P42/mnm TaO2(100) on Pbcn AlTaO4(001) was studied in ML-r2SCAN+rVV10 (remark: this method failed a lab check), where its work of separation equals 2.6 J/m². Within ML-r2SCAN meta-GGA, a neutral Al vacancy in AlBO3 (space group Cc) (Al-rich) is found to have a defect formation energy of 13.1 eV. Within ML-r2SCAN+rVV10, Ag₃Li₃Sb₂ (space group R-3m, rhombohedral) is found to have a shear modulus of 20 GPa. a-Ba₀.₄₆Mg₀.₃₈Si₀.₁₆O₁.₁₆ was studied in ML-r2SCAN meta-GGA (remark: a learned potential made the glass), where its static dielectric constant equals 13. Within ML-r2SCAN+rVV10, Ni₃Sn₄(001) (C2/m) on BaTe₂(112) (I4/mcm) (remark: this method failed a lab check) is found to have a work of separation of 1.0 J/m². FeCa₂F₆ (space group C2/c, monoclinic) was studied in ML-r2SCAN+U, where its shear modulus equals 31 GPa. In0.375Ga0.625As0.4375Sb0.5625/In0.125Al0.625Ga0.25As0.1875Sb0.8125 on InAs(001) was studied in ML-HSE06 + SOC (remark: this method failed a lab check), where its hole barrier from the first layer into the second equals 0.1 eV. HfTi3C2 (space group Cmmm) was studied in ML-r2SCAN meta-GGA, where its estimated band gap equals 0.0 eV.